## Pnma PrScO3(001) on I-42d CuGaSe2(110), fit 2
ML-r2SCAN+rVV10 with HSE06 band edges results
remark: 4f levels left out
valence offset (film less substrate): -2.34 eV

## a-SiO₂/(V,Y)O_x/a-HfO₂ (V:Y = 50:50 in the interlayer)
ML-DFT (r2SCAN) results
remark: a learned potential made the glass; this method failed a lab check; the HfO2 is largely crystalline
threshold shift: -0.237 V

## Fm-3m TiC(100) on P21/c TaON(100)
ML-r2SCAN+rVV10 with HSE06 band edges results
remark: this method failed a lab check
electron barrier: 0.65 eV

## Hf₂Nb₄Sn₆Sb₅Te [P4mm]
ML-DFT (r2SCAN) results
bulk modulus: 108 GPa

## Cmcm Y3Ge4(001) on Fd-3m Si(100), fit 4
ML-r2SCAN+rVV10 results
remark: this method failed a lab check
work of separation: 2.03 J/m²

## LiSiAsTe(010) surface [Pca2₁]
ML-r2SCAN+rVV10 results
surface energy: 0.30 J/m2

## Bi₂Sn₃Se₆ [R3̄m], Se monovacancy
ML-hybrid DFT (HSE06) results
remark: further charges may be stable
transition level above valence band (0/-1): 0.40 eV

## Li₂P₂S₆(010) surface [C2/m]
ML-r2SCAN+rVV10 results
ionization potential: 6.36 eV